Surrogate-model predictions for materials that may not exist (not first-principles results).

ML-r²SCAN run on MgPd on ZnSe(001) finished: specific interfacial energy = 0.33 J m⁻²
ML-r²SCAN run on ZrOs/SiGe (001) contact finished: specific interfacial energy = 0.71 J m⁻²